# Properties predicted by machine learning for real and hypothetical materials (not calculations)

LaGaNb₂Si (space group I4mm) was studied in ML-DFT (r2SCAN), where its unscreened plasma energy of free electrons equals 3.8 eV.
BaZr4TiSb2Pt3 (space group Cm) was studied in ML-DFT (r2SCAN), where its unscreened plasma energy of free electrons equals 2.1 eV.
Within ML-DFT (r2SCAN), Pt₂Cu₂Zn₇ (space group Imm2) is found to have a unscreened plasma energy of free electrons of 6.3 eV.
CaFe₄Ge₈ (space group I4/mmm) was studied in ML-DFT (r2SCAN), where its unscreened plasma energy of free electrons equals 2.3 eV.
Ba₄Ca₅La₆Au₄₀ (space group P4/mmm) was studied in ML-DFT (r2SCAN), where its unscreened plasma energy of free electrons equals 3.9 eV.
BaLaCu2P2 (space group P-3m1) was studied in ML-DFT (r2SCAN), where its unscreened plasma energy of free electrons equals 2.7 eV.
YPtAl₁₁ (space group C2/m) was studied in ML-DFT (r2SCAN), where its unscreened plasma energy of free electrons equals 5.9 eV.
Within ML-DFT (r2SCAN), ordered In₀.₈Ga₀.₂Pb (space group P4/m) is found to have a unscreened plasma energy of free electrons of 7.0 eV.
Within ML-DFT (r2SCAN), Pd₃PtGa₂ (space group Pmc2₁) is found to have a unscreened plasma energy of free electrons of 3.9 eV.
Mg13In3 (space group Amm2) was studied in ML-DFT (r2SCAN), where its unscreened plasma energy of free electrons equals 5.6 eV.
Within ML-DFT (r2SCAN), Ag2CuSiS4 (space group I-4) is found to have a unscreened plasma energy of free electrons of 1.9 eV.
HfTiTa2Si2 (space group I4/m) was studied in ML-DFT (r2SCAN), where its unscreened plasma energy of free electrons equals 3.3 eV.